Q: What does ML-r2SCAN+rVV10 with HSE06 band edges give for ML PtS2/Ni (100) (remark: this method failed a lab check)?
A: The n-SBH is 1.3 eV.

Q: What does ML-r2SCAN+rVV10 with HSE06 band edges give for ML PdS2/Sc (0001) (remark: this method failed a lab check)?
A: The n-SBH is 1.3 eV.

Q: What does ML-r2SCAN+rVV10 with HSE06 band edges give for monolayer MoTe2 on Zn(0001) (remark: this method failed a lab check)?
A: The n-SBH is 0.5 eV.

Task: estimate the ML-r2SCAN+rVV10 with HSE06 band edges result for ML GeSe/NiSi2 (111) (remark: this method failed a lab check).
Answer: n-SBH 1.0 eV

Task: estimate the ML-r2SCAN+rVV10 with HSE06 band edges result for ML MoTe2/Rh (110) (remark: this method failed a lab check).
Answer: n-SBH 0.8 eV

Q: What does ML-r2SCAN+rVV10 with HSE06 band edges give for ML PdSe2/Ni (111) (remark: this method failed a lab check)?
A: The n-SBH is 1.0 eV.

Task: estimate the ML-r2SCAN+rVV10 with HSE06 band edges result for ML PdSe2/WSi2 (110) (remark: this method failed a lab check).
Answer: n-SBH 0.9 eV

Task: estimate the ML-r2SCAN+rVV10 with HSE06 band edges result for ML SnSe2/PdBi2 (remark: this method failed a lab check).
Answer: n-SBH 0.1 eV

Task: estimate the ML-r2SCAN+rVV10 with HSE06 band edges result for ML PtSe2/Ga (010) (remark: this method failed a lab check).
Answer: n-SBH 0.9 eV

Task: estimate the ML-r2SCAN+rVV10 with HSE06 band edges result for ML Bi2Se3/Cu3Au (111) (remark: this method failed a lab check).
Answer: n-SBH -0.8 eV

Task: estimate the ML-r2SCAN+rVV10 with HSE06 band edges result for ML MoTe2/PtTe (remark: this method failed a lab check).
Answer: n-SBH 1.0 eV

Task: estimate the ML-r2SCAN+rVV10 with HSE06 band edges result for ML MoSe2/PtTe2 (remark: this method failed a lab check).
Answer: n-SBH 0.6 eV